Output of a DFT surrogate (not first-principles results):

compound & space group & system & theory & remark & E$_{form}$ (E$_F$ at midgap) [eV] \\
\hline
KNdS$_2$ & #166 & $\mathrm{Ba_{K}}$ defect, under the most favorable growth conditions for the defect & ML-r2SCAN+rVV10 with HSE06 band edges & further charges may be stable & -1.08 \\